All values below are estimates from a machine-learned model of what the named method would give, not calculations or measurements. Some random noise has been added.

The surrogate r2SCAN functional places the dopant segregation energy for interstitial Sc at the buried interface of V3Ge (relaxed from COD 1538974)-covered Ge(110) (remark: an idealized interface) at -2.2 eV.
System: SiGe, ordered as zinc blende (the real alloy is random) containing the Ag-on-Ge substitution and interstitial Co as nearest neighbours (remark: all defects neutral); functional: surrogate HSE06; defect-pair binding energy: 1.6 eV.
For a single Ru interstitial at the junction of VIr3 and SiGe(110) (remark: an idealized interface), the interfacial dopant segregation energy expected from surrogate r2SCAN is -1.8 eV.
For an extra W atom between lattice sites as a nearest neighbour of P occupying one Ge site in SiGe, ordered as zinc blende (the real alloy is random), surrogate HSE06 gives the pairing energy (isolated neutral defects minus neutral pair, positive if bound) as 0.6 eV.
Within the surrogate r2SCAN approximation, the segregation energy (negative when the best interface site is more stable than a site inside the semiconductor) for the EuSi2/Si(110) heterointerface hosting one B atom in an interstitial position (remark: an idealized interface) takes the value -3.8 eV.
The table lists the surrogate HSE06 binding energy for the 1NN complex of one Ni atom in place of a host Te atom with an empty Te lattice site in monolayer MoTe2 (remark: all defects neutral) as 0.1 eV.
The surrogate HSE06 data give the binding energy (neutral pair relative to its separate neutral parts, positive if bound) for the 1NN complex of the N_i defect with Ag on the W sublattice in bulk 2H-WS2 as 0.54 eV.
Here the pair binding energy (energy of the isolated neutral defects minus that of the neutral pair) for WSe2 (P63/mmc) with a single Sb atom replacing Se sitting right next to a single Zr atom replacing W is given by surrogate HSE06 as 0.3 eV.
If surrogate r2SCAN is used for the Os(0001)/Ta2C(01-12) (anti-CdI2 structure) interface after the addition of 6.6e14 atoms/cm² of N (remark: not checked against measurements), the resulting relaxed work of separation is about 2.8 J/m².
Surrogate HSE06 defect-defect binding energy for the Co_Ti substitutional defect and substitutional Se on the O site side by side in rutile TiO2 (remark: all defects neutral): about 1.2 eV.
Our surrogate r2SCAN estimate of the segregation energy per atom (most stable interface position minus a position inside the semiconductor) for the SrSi/Ge(001) interface with a single B atom replacing Ge (remark: an idealized interface) is 0.16 eV.
Surrogate r2SCAN | Mg substituting for Si at the NbCr2/Si(111) interface (remark: an idealized interface) | dopant segregation energy (best interface site relative to the semiconductor interior, negative if the interface is preferred) | -2.6 eV
For a pair of adjacent defects in SrTiO3 (I4/mcm) comprising one Co atom in an interstitial position and vanadium at an interstitial site (remark: all defects neutral), the defect-pair binding energy expected from surrogate HSE06 is 0.81 eV.
In surrogate HSE06, the association energy (energy released on pairing, with all species neutral) associated with a single Mn atom replacing Ge in the first coordination shell of one Sr atom in place of a host Ge atom in Ge (Fd-3m) is 1.5 eV.
With exchange and correlation described by surrogate r2SCAN, the relaxed separation energy per unit area for the interface between Mo(110) and HfO2(101) (tetragonal zirconia structure) containing 0.56 ML of O (remark: not checked against measurements) is about 1.2 J/m2.
Surrogate r2SCAN | an overlayer of Al(001) on C49-type HfSi2(111) with Ti at a dose of 2.6e14 cm^-2 at the buried interface (remark: not checked against measurements) | work of separation | about 2.0 J/m²
The predicted separation energy per unit area (after relaxation, impurity kept on the side that minimizes the energy) for Ga(010) on MgF2(110) (rutile structure) with F at 1.25 monolayer coverage between them (remark: this method failed a lab check: a work of adhesion's change between two substrates), using surrogate r2SCAN+rVV10, is 0.7 J/m2.
Here the relaxed separation work for a layer of Bi(0001) on a substrate of anti-anatase-type Mo2N(100) with N at a dose of 6.0e14 cm^-2 sandwiched between them (remark: not checked against measurements) is given by surrogate r2SCAN as about 0.24 J/m2.
